Estimated by a model fitted to DFT

| crystal | functional | remark | ideal work of separation [J/m²] |
|---|---|---|---|
| film of LaOF(001) on Sr2Nb2O7(010) | estimated r2SCAN+rVV10 | - | 0.91 |
| Pm-3m KMgH3(100) on I-4 ZnGa2Se4(100) | estimated r2SCAN+rVV10 | - | 0.22 |
| film of VN(100) on Ni3Sn4(20-1) | estimated r2SCAN+rVV10 | - | 1.2 |
| P2/c ZnWO4(110) on Fm-3m ThO2(111) | estimated r2SCAN+rVV10 | - | 1.27 |
| Cmcm NiB(010) on Pm-3m TbHg(110) | estimated r2SCAN+rVV10 | - | 2.81 |
| film of V8N(110) on Cu2CdGeTe4(110) | estimated r2SCAN+rVV10 | this method failed a lab check: work of separation | 2.93 |
| film of Ni2Ge(001) on AgCl(100) | estimated r2SCAN+rVV10 | this method failed a lab check: work of separation | 1.7 |
| film of Ti3SiC2(0001) on PbBr2(001) | estimated r2SCAN+rVV10 | this method failed a lab check: work of separation | 2.17 |